- Br2SnO3 [#6]: ML-r²SCAN shifted to the HSE06 gap n (E ∥ c, λ = 589 nm) 2.02
- SnP2O6 [#61]: ML-r²SCAN+rVV10 shifted to the HSE06 gap n (E ∥ c, λ = 589 nm) 1.77
- ZnS2 [#33]: ML-r²SCAN+rVV10 shifted to the HSE06 gap n (E ∥ c, λ = 589 nm) 2.56
- Tl2BeCl4 [C2/m]: ML-r²SCAN shifted to the HSE06 gap n (E ∥ c, λ = 589 nm) 2.01
- Rb2MnMgS4 [#82]: ML-r²SCAN+rVV10 shifted to the HSE06 gap n (E ∥ c, λ = 589 nm) 2.08
- CaSiGeO6 [P-31c]: ML-r²SCAN shifted to the HSE06 gap n (E ∥ c, λ = 589 nm) 1.74
- KReO4 [I41/a]: ML-r²SCAN shifted to the HSE06 gap n (E ∥ c, λ = 589 nm) 1.86
- Mg2SI [Pnma]: ML-r²SCAN shifted to the HSE06 gap n (E ∥ c, λ = 589 nm) 2.24
- CaGeS2 [#31]: ML-r²SCAN+rVV10 shifted to the HSE06 gap n (E ∥ c, λ = 589 nm) 3.39
- KAgFe2Br8 [#147]: ML-r²SCAN+U+rVV10 shifted to the HSE06 gap n (E ∥ c, λ = 589 nm) 2.24
- Ba6PtRu2O12Br2 [#164]: ML-r²SCAN shifted to the HSE06 gap n (E ∥ c, λ = 589 nm) 2.15
- RaSrMgSi2S7 [P21]: ML-r²SCAN shifted to the HSE06 gap n (E ∥ c, λ = 589 nm) 2.19
- Hf3MgAs3Rh3O19 [#163]: ML-r²SCAN shifted to the HSE06 gap n (E ∥ c, λ = 589 nm) 2.18
- TiMn6F20 [P21/c]: ML-r²SCAN+U+rVV10 shifted to the HSE06 gap n (E ∥ c, λ = 589 nm) 2.02
- K6CuSn2As3S12 [#70]: ML-r²SCAN+rVV10 shifted to the HSE06 gap n (E ∥ c, λ = 589 nm) 2.36
- CsLiVAgSe3S [C2]: ML-r²SCAN shifted to the HSE06 gap n (E ∥ c, λ = 589 nm) 2.81
- FrNa2CuF5 [P4/mbm]: ML-r²SCAN shifted to the HSE06 gap n (E ∥ c, λ = 589 nm) 1.49
- Sr2Al(CO3)F5 [#4]: ML-r²SCAN shifted to the HSE06 gap n (E ∥ c, λ = 589 nm) 1.51
- MnKO4 [#62]: ML-r²SCAN shifted to the HSE06 gap n (E ∥ c, λ = 589 nm) 2.13
- Rb2SbAlS5 [Cmc21]: ML-r²SCAN+rVV10 shifted to the HSE06 gap n (E ∥ c, λ = 589 nm) 2.36
- Pb2SbBr [#166]: ML-r²SCAN+rVV10 shifted to the HSE06 gap n (E ∥ c, λ = 589 nm) 4.89
- NaCa2ReN4 [#31]: ML-r²SCAN shifted to the HSE06 gap n (E ∥ c, λ = 589 nm) 2.29
- Cs4TlSbCl12 [#141]: ML-r²SCAN+rVV10 shifted to the HSE06 gap n (E ∥ c, λ = 589 nm) 1.94
- Rb4Li2InSbAs4 [#3]: ML-r²SCAN+rVV10 shifted to the HSE06 gap n (E ∥ c, λ = 589 nm) 3.27